Surrogate-model predictions for known or invented materials (not calculations)

When oxygen-site fluorine in orthorhombic strontium hafnium oxide [Pnma] is calculated with ML-DFT-HSE06 (remark: further charges may be stable), the (+/0) defect level above the top of the valence band is 5.9 eV.
When oxygen-site fluorine in rhombohedral zinc metagermanate [R3c] is calculated with ML-r2SCAN with HSE06 band edges (remark: further charges may be stable), the (+/0) defect level above the top of the valence band is 3.7 eV.
We ran ML-DFT-HSE06 on magnesium-site aluminum in trigonal SrMg₂S₃ [P3̄m1] (remark: further charges may be stable) and found that its (+/0) defect level above the top of the valence band is 3.2 eV.
We ran ML-DFT-HSE06 on oxygen-site ruthenium in monoclinic AuAsO₄ [C2/c] (remark: further charges may be stable) and found that its (+/0) defect level above the top of the valence band is 1.6 eV.